Within ML-r²SCAN, a single W ↔ Ni site swap in wolframite WNiO4 (charge: 0) is found to have an antisite pair formation energy (nearby sites) of 4.17 eV.